compound & space group & method & remark & result \\
\hline
amorphous 33.3B$_{2}$O$_{3}$–66.7HfO$_{2}$ (mol%) & - & ML-r2SCAN with HSE06's shift & a learned potential made the glass; this method failed a lab check & estimated Tauc gap 5.96 eV \\
a-Ba$_{42}$Te$_{32}$Se$_{26}$ & - & ML-r²SCAN & a learned potential made the glass & static dielectric constant 17.3 \\
monoclinic Ag$_{2}$CuMnO$_{4}$ & #10 & ML-r2SCAN+U & - & estimated band gap 0.39 eV \\
cubic LiMnIrSn & #216 & ML-r²SCAN & - & estimated band gap 0.00 eV \\